Estimates, from a fitted model

compound | ML-estimated bandgap [electron volts]
Na3NbAl2O7 4.6
Cd3.88Mn0.12As2Br3 1.9
CeV0.2Nb0.8O4 2.9
K2Zn1.9Sr0.1O3 3.2
Ag6Te5AsCl 0.79
Zr(MnO2)2 3.4
Cu2GeSe0.27S2.73 (Imm2, No. 44) 1.5
Cu1.6HgZn0.25Sn0.98Se4 (I-4, No. 82) 0.57
Mo6Cs2VCl18 1.9
HgSe2Sr 1.6
TlBiSeO 0.60
KCrClS3 1.5
K0.85Li0.15Na4GeAs3 1.3
CsIn0.75Sc0.25S2 3.2
CdBiS2F 1.4
H6Ir0.25C2.75S4 1.9
As3H5N2F8 5.7
Na0.5Ge1.88Mg0.5Ga0.12N3 3.6
EuAg2SiSe4 2.0
Sr3B10Br1.5Cl0.5O17 6.4
EuTe2SeO8 (Pnma, No. 62) 2.9
RbInO2 3.6
Ba4Si4Sn5O22 4.5
Ga0.8Al0.2Cl3 5.7
Ba0.6Pb0.4S 2.0
Rb3Ga3Ge7Se20 2.3
SrHf0.35Ti0.65O3 3.3
SiBr2ClF 6.1
Hg1.8Cd0.2ZnS3 1.5
CaH4SeO6 5.6
SrCuS2 1.4
GeTa2O6 2.9